R-3m CuCrO2(1-102) on Fd-3m MgAl2O4(111) by ML-r2SCAN+rVV10 (remark: this method failed a lab check) → W_sep 2.13 J/m²
CsPO2F2(210) slab (Pnma) by ML-DFT (r2SCAN) → valence band maximum below the vacuum level 7.28 eV
β-In0.25Al0.75GaO3/β-Ga1.5Al0.5O3 (substrate: β-Al0.75Ga1.25O3(−201)) by an ML model of a dielectric-dependent hybrid+SOC (remark: this method failed a lab check) → E_c(β-Al0.5Ga1.5O3) - E_c(β-Al0.75In0.25GaO3) -0.14 eV
monolayer MoTe2 on Ga(010) by ML-r2SCAN+rVV10 → work of separation without relaxation 0.64 J/m²
monolayer PtS2 on Sn(101) by ML-r2SCAN+rVV10 with HSE06 band edges (remark: this method failed a lab check) → E_c − E_F at the interface 0.78 eV
NaNbAl4O9 (P-6), temperature: 300 by ML-r2SCAN+D4 → average LTC at 300 K excluding isotope scattering, from r2SCAN Boltzmann transport calculations 5.7 W m-1 K-1
YMgInS4 (Imma) by ML-DFT (r2SCAN) → predicted band gap E_g 1.45 eV
La2AsI2 (R-3m) by ML-r2SCAN+D4 → E_form -1.79 eV atom⁻¹
LaY0.5Sc0.5O3/LaY0.25Al0.75O3 (substrate: YLuO3(001)) by an ML model of a dielectric-dependent hybrid+SOC (remark: this method failed a lab check) → E_c(LaAl0.75Y0.25O3) - E_c(LaSc0.5Y0.5O3) -0.37 eV
glassy Te72Se23Ga5 by ML-r2SCAN with HSE06's shift (remark: a learned potential made the glass; this method failed a lab check) → predicted Tauc gap 0.60 eV
glassy Ta2O5-ZrO2-TeO2-SiO2 (17.1 mol% ZrO2, 15.5 mol% TeO2 and 12.4 mol% SiO2, balance Ta2O5) by ML-DFT (r2SCAN) (remark: a learned potential made the glass) → static relative permittivity ε_r 17.3
La7V12SiSe12 (R3) by ML-DFT (r2SCAN) → electron-phonon resistivity at 300 K 207 micro-ohm cm